Estimates for ideal, clean interfaces

When Os(0001) bonded to Si-terminated 312 MAX-type Ti₃SiC₂(0001) is calculated with ML-r2SCAN+rVV10 (remark: this method has passed no lab check, and failed one on pairs that react), the work of separation is 4.63 J/m^2.
We ran ML-r2SCAN+rVV10 on a C2/m TaAs₂(20-1)/R-3c Ni₃C(10-14) stack and found that its work of separation is 3.23 J/m^2.
We ran ML-r2SCAN+rVV10 on a Pm-3m ScF₃(100)/F-43m InP(110) stack and found that its work of separation is 0.7 J/m^2.
We ran ML-r2SCAN+rVV10 on P6/mmm HfB2(11-20) on R-3m Bi4Se3(0001) and found that its work of separation is 1.38 J/m^2.